amorphous Mg0.7Hf0.3O1.3/4H-SiC interface
functional: ML-r²SCAN with hybrid band edges
remark: a learned potential made the glass; this method failed a lab check
conduction band offset (insulator relative to the semiconductor): 0.4 eV

amorphous Si0.7Sc0.3O1.59N0.18 on monolayer WSe2
functional: ML-r²SCAN with hybrid band edges
remark: a learned potential made the glass; this method failed a lab check
conduction band offset (insulator relative to the semiconductor): 1.9 eV

amorphous Zr0.7Si0.3O1.71N0.19/single-layer MoSe2 interface
functional: ML-r²SCAN with hybrid band edges
remark: a learned potential made the glass; this method failed a lab check
conduction band offset (insulator relative to the semiconductor): 1.5 eV

amorphous MgTiO3 on InGaAs2
functional: ML-r²SCAN with hybrid band edges
remark: a learned potential made the glass; this method failed a lab check
conduction band offset (insulator relative to the semiconductor): 2.0 eV

amorphous Ho0.5Sr0.5O1.07N0.12/single-layer MoS2 interface
functional: ML-r²SCAN with hybrid band edges
remark: a learned potential made the glass; this method failed a lab check; 4f levels left out
conduction band offset (insulator relative to the semiconductor): 2.7 eV

amorphous HfO2 on SiGe
functional: ML-r²SCAN with hybrid band edges
remark: a learned potential made the glass; this method failed a lab check
conduction band offset (insulator relative to the semiconductor): 2.0 eV

amorphous Ga0.7Be0.3O1.35 on InGaAs2
functional: ML-r²SCAN with hybrid band edges
remark: a learned potential made the glass; this method failed a lab check
conduction band offset (insulator relative to the semiconductor): 1.3 eV

amorphous Al0.6Ca0.4O1.3/4H-SiC interface
functional: ML-r²SCAN with hybrid band edges
remark: a learned potential made the glass; this method failed a lab check
conduction band offset (insulator relative to the semiconductor): 0.7 eV

amorphous Sr2Ho2O5/GaN interface
functional: ML-r²SCAN with hybrid band edges
remark: a learned potential made the glass; this method failed a lab check; 4f levels left out
conduction band offset (insulator relative to the semiconductor): 1.3 eV

amorphous Ge0.8Nb0.2O2.1/4H-SiC interface
functional: ML-r²SCAN with hybrid band edges
remark: a learned potential made the glass; this method failed a lab check
conduction band offset (insulator relative to the semiconductor): 0.4 eV

amorphous Al2Si2S7/Si interface
functional: ML-r²SCAN with hybrid band edges
remark: a learned potential made the glass; this method failed a lab check
conduction band offset (insulator relative to the semiconductor): 1.7 eV

amorphous Si0.7Mg0.3O1.7 on Ge7Sn
functional: ML-r²SCAN with hybrid band edges
remark: a learned potential made the glass; this method failed a lab check
conduction band offset (insulator relative to the semiconductor): 4.2 eV

amorphous Nd0.5Zr0.5O1.5N0.17 on GaN
functional: ML-r²SCAN with hybrid band edges
remark: a learned potential made the glass; this method failed a lab check; 4f levels left out
conduction band offset (insulator relative to the semiconductor): 1.4 eV

amorphous Mg0.6Ti0.4O1.4/SiGe3 interface
functional: ML-r²SCAN with hybrid band edges
remark: a learned potential made the glass; this method failed a lab check
conduction band offset (insulator relative to the semiconductor): 1.7 eV

amorphous Si0.6Ga0.4O1.8/InAs interface
functional: ML-r²SCAN with hybrid band edges
remark: a learned potential made the glass; this method failed a lab check
conduction band offset (insulator relative to the semiconductor): 3.4 eV

amorphous Ga0.5Zr0.5O1.5N0.17/4H-SiC interface
functional: ML-r²SCAN with hybrid band edges
remark: a learned potential made the glass; this method failed a lab check
conduction band offset (insulator relative to the semiconductor): 0.2 eV

amorphous Ti0.8Al0.2O1.9/GaN interface
functional: ML-r²SCAN with hybrid band edges
remark: a learned potential made the glass; this method failed a lab check
conduction band offset (insulator relative to the semiconductor): 0.8 eV

amorphous Hf0.5Lu0.5O1.07N0.46/GaN interface
functional: ML-r²SCAN with hybrid band edges
remark: a learned potential made the glass; this method failed a lab check
conduction band offset (insulator relative to the semiconductor): 1.1 eV

amorphous Ta2Ge2O7/single-layer WSe2 interface
functional: ML-r²SCAN with hybrid band edges
remark: a learned potential made the glass; this method failed a lab check
conduction band offset (insulator relative to the semiconductor): 0.5 eV

amorphous Zr0.5Sr0.5O1.29N0.14 on Si
functional: ML-r²SCAN with hybrid band edges
remark: a learned potential made the glass; this method failed a lab check
conduction band offset (insulator relative to the semiconductor): 1.4 eV

amorphous B0.7Tm0.3O1.29N0.14/4H-SiC interface
functional: ML-r²SCAN with hybrid band edges
remark: a learned potential made the glass; this method failed a lab check; 4f levels left out
conduction band offset (insulator relative to the semiconductor): 2.0 eV

amorphous Zr0.8Ho0.2O1.9 on GaN
functional: ML-r²SCAN with hybrid band edges
remark: a learned potential made the glass; this method failed a lab check; 4f levels left out
conduction band offset (insulator relative to the semiconductor): 1.4 eV

amorphous Si0.8P0.2O2.1 on 4H-SiC
functional: ML-r²SCAN with hybrid band edges
remark: a learned potential made the glass; this method failed a lab check
conduction band offset (insulator relative to the semiconductor): 3.6 eV

amorphous La0.7Si0.3O1.65/SiGe3 interface
functional: ML-r²SCAN with hybrid band edges
remark: a learned potential made the glass; this method failed a lab check
conduction band offset (insulator relative to the semiconductor): 3.0 eV